Ho₂TiO₅ (Cmcm, No. 63) / ML-r2SCAN shifted to the HSE06 gap / static index of refraction (electronic only): 2.0
Y12BeIn4Fe3S28 (P63) / ML-r2SCAN and HSE06 / largest squared electromechanical coupling coefficient for thickness vibration: 3.4 %